# Output of a DFT surrogate (not first-principles results)

With ML-r²SCAN with HSE06's shift, we obtain for amorphous 87.1SiO₂·7.5Al₂O₃·5.4ZrO₂ (remark: a learned potential made the glass; this method failed a lab check) an estimated Tauc gap of 6.1 eV.